{"formula": "Eu1 Mn1 O8 P2", "sg": "#12", "xc": "ML-r²SCAN+U", "hole mass [m_e]": 4}
{"formula": "melt-quenched amorphous Si31.1La4.2O56.9N7.8", "xc": "ML-r²SCAN", "remark": "a learned potential made the glass", "formation energy [eV/atom]": -2.7}
{"formula": "N7 Sc6 Zr1", "sg": "#139", "xc": "ML-r²SCAN", "shear modulus [GPa]": 175}
{"formula": "O12 Si5 Sr2", "sg": "#46", "xc": "ML-r²SCAN", "static dielectric constant": 7}
{"formula": "a-Al0.9Nb0.1O1.6 gate dielectric on 4H-SiC", "xc": "ML-r²SCAN with hybrid band edges", "remark": "a learned potential made the glass; this method failed a lab check", "electron barrier [eV]": 0.7}
{"formula": "C5 Hf4 Pd1", "sg": "#87", "case": "neutral V_C center, C-rich", "xc": "ML-r²SCAN", "formation energy [eV]": 0.3}
{"formula": "melt-quenched amorphous Ta-Hf-Zr-Ti-O (cation ratio Ta:Hf:Zr:Ti = 31:26:23:20)", "xc": "ML-r²SCAN with HSE06's shift", "remark": "a learned potential made the glass; this method failed a lab check", "estimated Tauc gap [eV]": 4.4}
{"formula": "melt-quenched amorphous Hf23.5Al20.9O10N45.6", "xc": "ML-r²SCAN+rVV10", "remark": "a learned potential made the glass", "formation energy [eV/atom]": -1.9}
{"formula": "Au14 Cu1 Rh1", "sg": "#38", "xc": "ML-r²SCAN", "estimated band gap [eV]": 0.0}
{"formula": "Ba1 Pb1 S4 Si1", "sg": "#11", "xc": "ML-r²SCAN", "hole mass [m_e]": 1.4}
{"formula": "Br2 H2 O4 Si3", "sg": "#121", "xc": "ML-r²SCAN", "shear modulus [GPa]": 8}
{"formula": "(100) Ba1 Co2 Nd2 Si2 surface", "sg": "#139", "xc": "an ML model of the study of adsorption in HSE06 (starting from r²SCAN's structures)", "adsorption energy of O by HSE06 [eV]": -2.5}